Learned estimates of DFT results for materials that may not exist (not simulated directly).

| crystal | method | remark | unrelaxed interfacial separation energy per unit area [J/m²] |
|---|---|---|---|
| largely disordered Sc3Au/ZrO2 stack | ML-r2SCAN | a learned potential made the glass | 4.9 |
| crystalline Mo3WC4/HfO2 stack | ML-r2SCAN | a learned potential made the glass | 1.4 |
| CrFe3/SiO2 stack | ML-r2SCAN | a learned potential made the glass | 1.6 |
| Ba3Hf on amorphous HfO2 | ML-r2SCAN | a learned potential made the glass | 2.6 |
| ZrW/ZrO2 stack | ML-r2SCAN | a learned potential made the glass | 3.8 |
| Os3Al/ZrO2 stack | ML-r2SCAN | a learned potential made the glass | 2.7 |
| crystalline Cr3Hf/HfO2 stack | ML-r2SCAN | a learned potential made the glass | 3.8 |
| MnRu/HfO2 stack, with 7 interfacial O atoms per nm² | ML-r2SCAN | a learned potential made the glass | 2.4 |
| Pt3W/Al2O3 stack | ML-r2SCAN | a learned potential made the glass | 1.5 |
| crystalline Ru3Al/ZrO2 stack | ML-r2SCAN | a learned potential made the glass | 2.0 |
| crystalline Os3MoC4 on amorphous HfSiO4 with 2 O/nm² between them | ML-r2SCAN | a learned potential made the glass | 1.4 |
| AlNb/ZrO2 stack, with 7 interfacial O atoms per nm² | ML-r2SCAN | a learned potential made the glass | 2.9 |